Estimated by a model fitted to DFT

[surrogate r2SCAN+rVV10] Pm-3m ErMg(100) on Fd-3m SrPd2(110): work of separation = 3 J/m²
[surrogate r2SCAN+rVV10] film of CuMnAs(001) on Li(110): work of separation = 2.2 J/m²
[surrogate r2SCAN+rVV10] film of MgF2(100) on Cs2GeF6(110): work of separation = 0.6 J/m²
[surrogate r2SCAN+rVV10] F-43m NiMnSb(110) on Pnma PtSi(100): work of separation = 2.4 J/m²
[surrogate r2SCAN+rVV10] Immm V3B4(001) on Ibam Na3AgO2(110) (remark: this method failed a lab check: work of separation): work of separation = 1.7 J/m²
[surrogate r2SCAN+rVV10] P63/mmc Mg(0001) on P63/mmc NiAs(10-11): work of separation = 2 J/m²
[surrogate r2SCAN+rVV10] P4/mmm TiAlN2(110) [rock salt (100)] on I4/m Nb4N5(100): work of separation = 1.8 J/m²
[surrogate r2SCAN+rVV10] film of Fe(110) on V5Si3(101): work of separation = 4.7 J/m²